Compound  Functional  E_c(MgO) - E_c(WS2) [eV]
Fm-3m MgO(100)/P6_3/mmc WS2(0001) heterointerface  ML-r²SCAN+rVV10 with HSE06 band edges  4.29